# ML estimates for possibly hypothetical materials

stack of two MoTe3 monolayers
functional: ML-r2SCAN+rVV10
remark: this method failed a lab check
work of adhesion: 0.357 J/m^2

bilayer Ag2ICl(H2O)
functional: ML-r2SCAN+rVV10
remark: this method failed a lab check
work of adhesion: 0.491 J/m^2

stack of two Ti2PSe2 monolayers
functional: ML-r2SCAN+rVV10
remark: this method failed a lab check
work of adhesion: 0.374 J/m^2

stack of two CdAl2Se4 monolayers
functional: ML-r2SCAN+rVV10
remark: this method failed a lab check
work of adhesion: 0.257 J/m^2

stack of two SnSb2Te4 monolayers
functional: ML-r2SCAN+rVV10
remark: this method failed a lab check
work of adhesion: 0.326 J/m^2

stack of two Co2Al2Se5 monolayers
functional: ML-r2SCAN+rVV10
remark: this method failed a lab check
work of adhesion: 0.280 J/m^2

stack of two Ni3Cu2O4Br2 monolayers
functional: ML-r2SCAN+rVV10
remark: this method failed a lab check
work of adhesion: 0.301 J/m^2

stack of two HfTiSe4 monolayers
functional: ML-r2SCAN+rVV10
remark: this method failed a lab check
work of adhesion: 0.306 J/m^2

stack of two Bi2Se3 monolayers
functional: ML-r2SCAN+rVV10
remark: this method failed a lab check
work of adhesion: 0.287 J/m^2

stack of two AgTe2Br monolayers
functional: ML-r2SCAN+rVV10
remark: this method failed a lab check
work of adhesion: 0.343 J/m^2

bilayer SiCPH3O3
functional: ML-r2SCAN+rVV10
remark: this method failed a lab check
work of adhesion: 0.160 J/m^2

bilayer YBr2Se
functional: ML-r2SCAN+rVV10
remark: this method failed a lab check
work of adhesion: 0.214 J/m^2

stack of two As4Te3Se3 monolayers
functional: ML-r2SCAN+rVV10
remark: this method failed a lab check
work of adhesion: 0.332 J/m^2

bilayer HfNbS4
functional: ML-r2SCAN+rVV10
remark: this method failed a lab check
work of adhesion: 0.325 J/m^2

stack of two InGa2NH2I monolayers
functional: ML-r2SCAN+rVV10
remark: this method failed a lab check
work of adhesion: 0.281 J/m^2

bilayer CuI
functional: ML-r2SCAN+rVV10
remark: this method failed a lab check
work of adhesion: 0.255 J/m^2

stack of two PdO2 monolayers
functional: ML-r2SCAN+rVV10
remark: this method failed a lab check
work of adhesion: 0.384 J/m^2

stack of two Y2Te monolayers
functional: ML-r2SCAN+rVV10
remark: this method failed a lab check
work of adhesion: 0.398 J/m^2

bilayer CrPS4
functional: ML-r2SCAN+rVV10
remark: this method failed a lab check
work of adhesion: 0.254 J/m^2

bilayer CuCr2S2O6F6
functional: ML-r2SCAN+rVV10
remark: this method failed a lab check
work of adhesion: 0.312 J/m^2

bilayer Ta2AgS4
functional: ML-r2SCAN+rVV10
remark: this method failed a lab check
work of adhesion: 0.404 J/m^2

stack of two ThTe2 monolayers
functional: ML-r2SCAN+rVV10
remark: this method failed a lab check
work of adhesion: 0.255 J/m^2

stack of two AgCSO3Br3 monolayers
functional: ML-r2SCAN+rVV10
remark: this method failed a lab check
work of adhesion: 0.168 J/m^2

stack of two TaReS4 monolayers
functional: ML-r2SCAN+rVV10
remark: this method failed a lab check
work of adhesion: 0.352 J/m^2

stack of two Ca(OH)2 monolayers
functional: ML-r2SCAN+rVV10
remark: this method failed a lab check
work of adhesion: 0.461 J/m^2

stack of two InI2 monolayers
functional: ML-r2SCAN+rVV10
remark: this method failed a lab check
work of adhesion: 0.179 J/m^2

stack of two CrAu2S4 monolayers
functional: ML-r2SCAN+rVV10
remark: this method failed a lab check
work of adhesion: 0.342 J/m^2

stack of two MgIn2Te4 monolayers
functional: ML-r2SCAN+rVV10
remark: this method failed a lab check
work of adhesion: 0.241 J/m^2

stack of two TaTe4Cl monolayers
functional: ML-r2SCAN+rVV10
remark: this method failed a lab check
work of adhesion: 0.308 J/m^2

bilayer TaSe4I
functional: ML-r2SCAN+rVV10
remark: this method failed a lab check
work of adhesion: 0.271 J/m^2

stack of two TaFeTe4 monolayers
functional: ML-r2SCAN+rVV10
remark: this method failed a lab check
work of adhesion: 0.360 J/m^2